zinc telluride [P-3m1], Zn_Te
functional: ML-HSE06 hybrid DFT
remark: further charges may be stable
(0/+) level relative to the valence band maximum: 0.71 eV

Fe4 Ga3 Ti2 [P-3m1]
functional: ML-r2SCAN meta-GGA
unscreened plasma frequency: 2.48 eV

lutetium tantalate [I4_1/a], Mo_Ta
functional: ML-DD-RSH-CAM
remark: further charges may be stable
acceptor ionization energy (-/0): 4.58 eV

K1 Sb1 Se1 Te1 [P2_1/m], Cr_Sb
functional: ML-DD-RSH-CAM
remark: further charges may be stable
acceptor ionization energy (-/0): 0.60 eV

melt-quenched amorphous As37Sb24Se39
functional: ML-r2SCAN+rVV10
remark: a learned potential made the glass
formation energy per atom: -0.03 eV atom⁻¹

a-Co61Fe26Zr13
functional: ML-r2SCAN meta-GGA
remark: a learned potential made the glass; the modulus is about 15% above a fully relaxed glass's
tensile modulus: 143 GPa

Ga0.6875In0.3125P–In0.5Ga0.5As0.6875P0.3125 heterointerface on a (110) GaAs substrate
functional: ML-HSE06 + SOC
remark: this method failed a lab check
valence-band edge of the first layer above that of the second layer: -0.47 eV

Cu2 Ga3 Ir1 Y3 [P-62m]
functional: ML-r2SCAN meta-GGA
bulk elastic modulus: 99 GPa